A fitted model's guesses (not simulated directly)

formula; space group; system; theory; result
ScLaRb2O6; No. 14; -; ML-r²SCAN; Δn 0.057
Be2TiC2; No. 164; -; ML-r²SCAN; Fermi-level density of states 0.088 per eV per atom
Sr2InVO6; P21/c; -; ML-r²SCAN; elastic tensor component C12 120 GPa
Ti6Zr17SbO48; No. 37; at 300 K; ML-r²SCAN; lattice thermal diffusivity α_L 1.13 mm²/s